Neural-network predictions for real and hypothetical materials.

compound; symmetry; system; method; remark; result
pyrochlore Ho2Ge2O7; -; -; ML-HSE06; -; optical dielectric constant 3.88
glassy Na53.3Si9.4O20.9N16.4; -; -; ML-r2SCAN+rVV10; a learned potential made the glass; E_form -1.42 eV atom⁻¹
Cu2CdSiO4; No. 121; -; ML-HSE06; without LO-TO splitting; highest Γ-point phonon frequency 917 cm⁻¹
Ca6HfMn8Cu4Ag2; No. 163; Hf–Ca exchange defect, charge: 0; ML-r²SCAN; -; energy required to interchange two atoms on nearby lattice sites 0.58 eV
tetragonal BiOCl(001) grown on CaFe2O4-type SrY2O4(100); -; -; ML-r2SCAN+rVV10; this method failed a lab check; work of separation 0.31 J/m2
Ce2NiPd3; No. 8; -; ML-r²SCAN; -; unscreened plasma frequency 2.21 eV
Rh on ZnSe(110); -; -; ML-r²SCAN; -; areal energy density of the interface 1.23 J/m2
Sc6Cu2Sn; P21/c; (001) surface; ML-r2SCAN+rVV10; -; electron work function 3.44 eV